formula  symmetry  case  functional  result
CaIn5Rh2  Immm  -  ML-DFT (r2SCAN)  bare conduction-electron plasma energy Ep 4.56 eV
O6 P2 Sr1  C2/m  T = 300 K  ML-DFT (r2SCAN)  median heat-carrier lifetime 2.64 ps